a-SiO2–La2O3 (72.6 mol% SiO2, 27.4 mol% La2O3); ML-r²SCAN (remark: a learned potential made the glass); energy of formation per atom -3.30 eV per atom
a-S48As40Se12; ML-r2SCAN+D3 (remark: a learned potential made the glass); energy of formation per atom -0.04 eV per atom
a-S39As37Ga13Ge11; ML-r2SCAN+D3 (remark: a learned potential made the glass); energy of formation per atom -0.21 eV per atom
a-Ga2O3-MgO (molar ratio 73.9:26.1); ML-r²SCAN (remark: a learned potential made the glass); energy of formation per atom -2.31 eV per atom
amorphous Si54La35Mg11 oxide; ML-r²SCAN (remark: a learned potential made the glass); energy of formation per atom -3.25 eV per atom
a-Te50As14Ge13Si12Se11; ML-r2SCAN+D3 (remark: a learned potential made the glass); energy of formation per atom 0.01 eV per atom
a-Se53As42Sb5; ML-r2SCAN+D3 (remark: a learned potential made the glass); energy of formation per atom -0.02 eV per atom
a-SiO2–MgO (55 mol% SiO2, 45 mol% MgO); ML-r²SCAN (remark: a learned potential made the glass); energy of formation per atom -2.93 eV per atom
a-Al2O3–SiO2–TiO2 (40.8 mol% Al2O3, 52.1 mol% SiO2, 7 mol% TiO2); ML-r²SCAN (remark: a learned potential made the glass); energy of formation per atom -3.04 eV per atom
a-SiO2–La2O3–Y2O3 (76.5 mol% SiO2, 16.7 mol% La2O3, 6.8 mol% Y2O3); ML-r²SCAN (remark: a learned potential made the glass); energy of formation per atom -3.25 eV per atom
a-S47As39Ge14; ML-r2SCAN+D3 (remark: a learned potential made the glass); energy of formation per atom -0.09 eV per atom
a-MgO–SiO2–Y2O3–La2O3 (68.1 mol% MgO, 23.8 mol% SiO2, 5.9 mol% Y2O3, 2.2 mol% La2O3); ML-r²SCAN (remark: a learned potential made the glass); energy of formation per atom -3.05 eV per atom
a-S72Ga18As10; ML-r2SCAN+D3 (remark: a learned potential made the glass); energy of formation per atom -0.24 eV per atom
a-Si0.51Ti0.33Ta0.16O1.78N0.2; ML-r²SCAN (remark: a learned potential made the glass); energy of formation per atom -2.73 eV per atom
amorphous Y40Si34Al26 oxynitride with 25% N; ML-r²SCAN (remark: a learned potential made the glass); energy of formation per atom -2.83 eV per atom
amorphous Al51Se49 oxynitride with 5% N; ML-r²SCAN (remark: a learned potential made the glass); energy of formation per atom -2.27 eV per atom
a-Te70Si15S15; ML-r2SCAN+D3 (remark: a learned potential made the glass); energy of formation per atom -0.07 eV per atom
a-SiO2–SrO–TiO2 (75 mol% SiO2, 18 mol% SrO, 7 mol% TiO2); ML-r²SCAN (remark: a learned potential made the glass); energy of formation per atom -3.01 eV per atom
a-Si0.49Y0.42Ti0.09O1.49N0.2; ML-r²SCAN (remark: a learned potential made the glass); energy of formation per atom -3.08 eV per atom
a-Si0.65Sc0.29Y0.06O1.15N0.45; ML-r²SCAN (remark: a learned potential made the glass); energy of formation per atom -2.60 eV per atom
a-Si0.46Sr0.26Sc0.25Ti0.03O1.3N0.21; ML-r²SCAN (remark: a learned potential made the glass); energy of formation per atom -2.98 eV per atom
a-Si0.83Y0.17O1.54N0.25; ML-r²SCAN (remark: a learned potential made the glass); energy of formation per atom -2.74 eV per atom
a-Te54As39Se7; ML-r2SCAN+D3 (remark: a learned potential made the glass); energy of formation per atom 0.11 eV per atom
a-La2O3–SiO2–Al2O3 (39.7 mol% La2O3, 47.3 mol% SiO2, 13 mol% Al2O3); ML-r²SCAN (remark: a learned potential made the glass); energy of formation per atom -3.43 eV per atom